Approximate values: calculated results with some random noise added.

In approximate r2SCAN+rVV10 with HSE06 band edges, the conduction offset (film less substrate) associated with Cmcm KCuO2(110) on C2/c Bi2Se3O10(110) is -0.55 eV.
Note on Pbam PbZrO3(100) on P213 RuSi(110): conduction offset (film less substrate) with approximate r2SCAN+rVV10 with HSE06 band edges is about 1.17 eV.
Approximate r2SCAN+rVV10 with HSE06 band edges | the cubic GaP(110)/β-Lu2Si2O7(110) heterojunction | conduction offset (film less substrate) | -0.7 eV
Approximate r2SCAN+rVV10 with HSE06 band edges puts the conduction offset (film less substrate) for the cubic GaN(100)/anti-Ruddlesden-Popper Ca4P2O(001) heterojunction at about -0.5 eV.
With the approximate r2SCAN+rVV10 with HSE06 band edges functional, the conduction offset (film less substrate) for the β-TeO3(11-20)/tetragonal AlInAs2(100) [zincblende (110)] heterojunction works out to about -1.58 eV.
This section concerns the cubic C(111)/α-BiTaO4(110) heterojunction, whose conduction offset (film less substrate) in approximate r2SCAN+rVV10 with HSE06 band edges is 2.06 eV.
The conduction offset (film less substrate) for I4/mmm K2HgO2(001) on Fd-3m ZnGa2O4(100), according to approximate r2SCAN+rVV10 with HSE06 band edges, is 1.70 eV.
As for the hexagonal MoSe2(0001)/trigonal MgAl2C2(0001) heterojunction, the conduction offset (film less substrate) with approximate r2SCAN+rVV10 with HSE06 band edges comes out at -1.58 eV.
The value we adopt for the approximate r2SCAN+rVV10 with HSE06 band edges conduction offset (film less substrate) of the double perovskite Ca3WO6(010)/marcasite-type OsSb2(110) heterojunction is about 1.00 eV.
